Formula & Space group & Case & Theory & Remark & Result \\
\hline
a-Sb$_{43}$S$_{31}$Ag$_{14}$Ge$_{12}$ & - & - & ML-r2SCAN+rVV10 & a learned potential made the glass & mass per unit volume 5.42 g cm⁻³ \\
ZnS0.5Te0.5/Si0.40625Ge0.59375 on GaAs(001) & - & - & ML-HSE06 + spin-orbit coupling & this method failed a lab check & CBO (Si$_{0.40625}$Ge$_{0.59375}$ − ZnS$_{0.5}$Te$_{0.5}$) -0.47 eV \\
amorphous Mg55Sn45 oxide & - & - & ML-r²SCAN & a learned potential made the glass & static dielectric constant 12.9 \\
iridium & Fm-3m & dilute S impurity & ML-r²SCAN & - & enthalpy of solution from the pure element 2.83 eV \\
6H-perovskite Ba$_{3}$CeO$_{9}$Ru$_{2}$ (10-12) & - & - & ML-r²SCAN & - & WF 3.88 eV \\
I4$_1$/a SrWO$_4$(001) deposited on P4$_2$/mnm TaO$_2$(110) & - & - & ML-r2SCAN+rVV10 & this method failed a lab check & ideal work of separation (W$_{sep}$) 1.18 J/m2 \\
Rb3AsS4 & I-43m & Br on S's site, in the growth that favours it most & ML-r2SCAN+rVV10 with HSE06 band edges & further charges may be stable & defect formation enthalpy with the Fermi energy at midgap 1.26 eV \\
Ti3O5 & Cmcm & neutral O vacancy, O-rich & ML-r2SCAN+U & - & defect formation energy 6.02 eV \\
P2/c YTaO4(001) on I-42d MgSiAs2(110), fit 2 & - & - & ML-r2SCAN+rVV10 with HSE06 band edges & - & VBO (YTaO$_4$ − MgSiAs$_2$) -3.70 eV \\
Na(110) on MoN-ended MoN(11−20) (δ-MoN structure) & - & - & ML-r2SCAN+rVV10 & this method failed a lab check & separation work 1.38 J/m2 \\
ZnN(001) & C2/m & from the bulk band edges & ML-HSE & - & ionization energy 4.65 eV \\
Hf$_2$Fe$_2$C$_3$(010) & C2/c & - & ML-r²SCAN & - & WF 3.87 eV \\
a-Si$_{0.51}$La$_{0.49}$O$_{0.97}$N$_{0.52}$ & - & - & an ML model of a learned potential & - & density (d) 4.84 g cm⁻³ \\
Ti$_6$Co$_2$Bi$_9$Pd & R-3m & - & ML-r²SCAN & - & formation energy per atom -0.19 eV/atom \\
Cs$_2$Ag$_5$Au$_5$ & Pmmm & - & ML-r²SCAN & - & electron-phonon resistivity at 300 K 13.7 micro-ohm cm \\
AlSb/AlP$_{1-x}$Sb$_x$ (x = 0.9375) heterojunction (substrate: GaSb(001)) & - & - & ML-HSE06 + spin-orbit coupling & this method failed a lab check & VBO (AlSb − AlP$_{0.0625}$Sb$_{0.9375}$) 0.05 eV \\